Crystal & Symmetry & Functional & Remark & Result \\
\hline
LiGaGe$_5$Te$_8$ & Cmc2$_1$ & ML-r2SCAN & - & estimated electronic band gap 0.42 eV \\
Sr$_2$ZnAs$_2$ & Ibam & ML-PBEsol & - & estimated electronic band gap 0.74 eV \\
BaCa$_2$ZnS$_4$ & Cmcm & ML-r2SCAN & without LO-TO splitting & maximum zone-center phonon frequency (no LO-TO splitting) 346 cm^-1 \\
Cmcm TaB(010) on a Pm$\bar{3}$m CsPbCl$_3$(100) substrate, fit 3 & - & ML-r²SCAN+rVV10 & this method failed a lab check & W$_{sep}$ 1.72 J/m2 \\